Estimates for ideal, clean interfaces

[estimated r2SCAN+rVV10] monoclinic Ta6S(001) covered by cubic CoSi2(111): work per unit area to separate the interface into two free surfaces = 4.13 J m⁻²
[estimated r2SCAN+rVV10] tetragonal Ca4Sb2O(001) covered by B2 HoRh(100) (remark: this method failed a lab check: work of separation): work per unit area to separate the interface into two free surfaces = 2.02 J m⁻²
[estimated r2SCAN+rVV10] I4/mcm Nb5Ge3(110) on R-3c Al2O3(01-12) (remark: this method failed a lab check: work of separation): work per unit area to separate the interface into two free surfaces = 1.64 J m⁻²
[estimated r2SCAN+rVV10] Fm-3m Cu(100) on I-42d CuAlTe2(110) (remark: this method failed a lab check: work of separation): work per unit area to separate the interface into two free surfaces = 1.4 J m⁻²
[estimated r2SCAN+rVV10] Cmcm ScGe(001) on P63/mmc YSF(0001) (remark: this method failed a lab check: work of separation): work per unit area to separate the interface into two free surfaces = 1.08 J m⁻²
[estimated r2SCAN+rVV10] 2H-AgAlO2(10-10) covered by cubic SrTiO3(110): work per unit area to separate the interface into two free surfaces = 0.86 J m⁻²
[estimated r2SCAN+rVV10] cubic Rb2O(110) covered by tetragonal ZnF2(110): work per unit area to separate the interface into two free surfaces = 1.3 J m⁻²
[estimated r2SCAN+rVV10] sodalite-type Ca4Al6O13(100) covered by hexagonal TaB2(10-12) (remark: this method failed a lab check: work of separation): work per unit area to separate the interface into two free surfaces = 1.8 J m⁻²
[estimated r2SCAN+rVV10] orthorhombic Rb2P3(001) covered by L12 CuAu3(111) (remark: this method failed a lab check: work of separation): work per unit area to separate the interface into two free surfaces = 0.61 J m⁻²
[estimated r2SCAN+rVV10] α-Ga(111) covered by WC-type ZrTe(10-11): work per unit area to separate the interface into two free surfaces = 2.02 J m⁻²
[estimated r2SCAN+rVV10] cubic ZrC(100) covered by tetragonal Hf3Te2(001): work per unit area to separate the interface into two free surfaces = 0.52 J m⁻²
[estimated r2SCAN+rVV10] kesterite Cu2ZnSnS4(001) covered by orthorhombic CaTiO3(010): work per unit area to separate the interface into two free surfaces = 1.18 J m⁻²
[estimated r2SCAN+rVV10] cubic CdF2(110) covered by tetragonal MoSi2(001) (remark: this method failed a lab check: work of separation): work per unit area to separate the interface into two free surfaces = 1.66 J m⁻²
[estimated r2SCAN+rVV10] orthorhombic ZnSiN2(100) covered by orthorhombic CuTe(001) (remark: this method failed a lab check: work of separation): work per unit area to separate the interface into two free surfaces = 0.43 J m⁻²
[estimated r2SCAN+rVV10] orthorhombic Ti6Ge5(010) covered by hexagonal Ti(0001): work per unit area to separate the interface into two free surfaces = 4.25 J m⁻²
[estimated r2SCAN+rVV10] cubic CuCl(110) covered by pyrochlore Bi2Ru2O7(110) (remark: this method failed a lab check: work of separation): work per unit area to separate the interface into two free surfaces = 0.78 J m⁻²